ML-GW (G0W0 from r²SCAN) gives FrGa(SeO₄)₂ (space group C2/m) a predicted VBM–CBM gap of 6.52 eV.
ML-r2SCAN gives Al3GaPbSe4O15 (space group P-31m) a predicted VBM–CBM gap of 4.48 eV.
ML-HSE06 predicts that Sc on Mg's site in MgCO3 (space group R-3c) (remark: further charges may be stable) has a transition level ε(0/1+) measured from the VBM of 5.78 eV.
ML-r²SCAN+rVV10 predicts that orthorhombic Mg₂SiO₄(101)/cubic ThO₂(111) (remark: this method failed a lab check) has a work of separation per unit area of 1.35 J/m2.